Estimated by a model fitted to DFT

ordered Hf₀.₅Zr₀.₅O₂ in Pc, O–Ge defect pair (Oᵢ–Ge_Hf), chemically ordered alloy; surrogate hybrid DFT (HSE06) (remark: shallow levels aren't counted); (2−/4−) charge transition level above the VBM: 4.38 eV
cadmium telluride, F–C defect pair (F_Te–C_Te); surrogate hybrid DFT (HSE06) (remark: shallow levels aren't counted); (+/−) charge transition level above the VBM: 0.31 eV
polar orthorhombic hafnium oxide in Pca2₁, Mn–Sr defect pair (Mnᵢ–Sr_Hf); ML-estimated hybrid DFT (HSE06) (remark: shallow levels aren't counted); (0/−) charge transition level above the VBM: 3.23 eV
gallium nitride, O–Mo defect pair (Oᵢ–Mo_Ga); estimated hybrid DFT (HSE06) (remark: shallow levels aren't counted); (2+/+) charge transition level above the VBM: 0.95 eV
wurtzite AlN in P63mc, Sn on Al's site next to interstitial Be; ML-predicted hybrid DFT (HSE06) (remark: shallow levels aren't counted); (3+/+) charge transition level above the VBM: 2.66 eV
Cu2O in Pn-3m, Cl on O's site next to interstitial F; surrogate hybrid DFT (HSE06) (remark: shallow levels aren't counted); (0/2−) charge transition level above the VBM: 1.82 eV
α-Al2O3 in R-3c, As on O's site next to Y on Al's site; ML-estimated hybrid DFT (HSE06) (remark: shallow levels aren't counted); (0/−) charge transition level above the VBM: 3.8 eV
rutile (titanium dioxide), vacancy–Sc defect pair (Vac_O–Sc_Ti); ML-predicted hybrid DFT (HSE06) (remark: shallow levels aren't counted); (+/0) charge transition level above the VBM: 3.08 eV
β-Ga2O3 in C2/m, Sr on Ga's site next to interstitial O; ML-estimated hybrid DFT (HSE06) (remark: shallow levels aren't counted); (−/3−) charge transition level above the VBM: 3.49 eV
h-BN in P63/mmc, Ag on B's site next to C on N's site; ML-hybrid DFT (HSE06) (remark: shallow levels aren't counted); (2+/0) charge transition level above the VBM: 1.02 eV
cubic diamond (carbon), Fe–N defect pair (Feᵢ–N_C); surrogate hybrid DFT (HSE06) (remark: shallow levels aren't counted); (+/0) charge transition level above the VBM: 3.21 eV
m-zirconia, Cu–N defect pair (Cuᵢ–N_O); surrogate hybrid DFT (HSE06) (remark: shallow levels aren't counted); (4+/+) charge transition level above the VBM: 1.37 eV